Machine-learning estimates, not calculations

Within ML-HSE06, Mo at a site normally held by Ga with N at a site normally held by P as its nearest neighbour in zinc-blende GaP (remark: shallow levels aren't counted) is found to have a depth of the 0/-1 level below the CBM of 0.61 eV.

The Sn_Zr substitutional defect and one Sr atom in place of a host Zr atom side by side in monoclinic ZrO2 [P21/c] was studied in estimated HSE06 (remark: shallow levels aren't counted), where its distance of the 0/-2 level below the conduction band equals 3.79 eV.

Within estimated HSE06, a complex of a single Re atom replacing C and interstitial Cr at nearest-neighbour separation in 4H-SiC [P63mc] (remark: shallow levels aren't counted) is found to have a +2/+1 level below the conduction band minimum of 1.47 eV.

Mg on the Mo sublattice as a nearest neighbour of a single Ag atom replacing Mo in molybdenite (MoS2) [P63/mmc] was studied in ML-predicted HSE06 (remark: shallow levels aren't counted), where its charge transition level (0/-1) below the conduction band minimum equals 1.18 eV.

Within surrogate HSE06, a complex of substitutional lanthanum on the hafnium sublattice and niobium in place of one hafnium atom in polar orthorhombic HfO2 (remark: shallow levels aren't counted) is found to have a +2/+1 level below the conduction band minimum of 5.63 eV.

Within surrogate HSE06, the Si-on-Be substitution and one O atom in an interstitial position on neighbouring sites in wurtzite BeO [P63mc] (remark: shallow levels aren't counted) is found to have a distance of the -2/-4 level below the conduction band of 0.42 eV.

The W_Hf-V_Zr complex in HfZrO4 [Pc] (an ordered alloy) was studied in estimated HSE06 (remark: shallow levels aren't counted), where its ε(+1/-2) measured down from the conduction band edge equals 4.07 eV.

Within estimated HSE06, Fe on Al's site next to interstitial O in α-Al2O3 (remark: shallow levels aren't counted) is found to have a transition level below conduction band (-2/-3) of 2.84 eV.